ML-HSE06 predicts that rhombohedral InGdBi2O6 [R3, rhombohedral] has an electronic permittivity of 5.0.

ML-r2SCAN+rVV10 predicts that triclinic GdCl4H10S2O8 [P1, triclinic] has a bulk modulus of 20 GPa.

ML-r2SCAN+rVV10 predicts that Ba2PdP2 [C2/m] has a predicted band gap of 0.0 eV.

ML-r2SCAN+rVV10 with HSE06 band edges gives R3m GeTe(11-20) on R3m CsGeI3(11-20) a valence offset (film less substrate) of 0.5 eV.

ML-r2SCAN on a learned potential's paths predicts that Pd migration by the vacancy mechanism in YbPdGe2 [Immm] (path: the easiest) has a migration barrier of 1.4 eV.

ML-r2SCAN gives a dilute Zn solute in Au [P63/mmc] a heat of solution from its element of -0.5 eV.

ML-r2SCAN+rVV10 predicts that Rh(001) on SrF2(110) (fluorite structure) (remark: this method failed a lab check) has a work of separation of 0.6 J/m².

ML-PBEsol predicts that a (20-1)-oriented surface of monoclinic TiPd2Te3 [P2_1/m, monoclinic] has a work function of 4.9 eV.

ML-r2SCAN+rVV10 gives IrO2 (110) (P4_2/mnm)/AgSbF6 (110) (Ia-3) (remark: this method failed a lab check) a work of separation of 1.1 J/m².

an ML model of a dielectric-dependent hybrid + spin-orbit coupling gives the interface of Ba0.5Sr0.5Zr0.25Ti0.75O3 with BiGaO3, (001) orientation, at the in-plane lattice constant of SrTiO3 (remark: this method failed a lab check) a hole barrier from the first layer into the second of -0.9 eV.

ML-r2SCAN with HSE06 band edges gives Ni3B on ZnO(000-1) (remark: this method failed a lab check) an electron barrier of -0.2 eV.

ML-r2SCAN gives one copper and one platinum atom with their lattice sites swapped in tetragonal PtCuY2O [P4/mmm, tetragonal] (charge: 0) an energy to exchange two nearby atoms of 0.8 eV.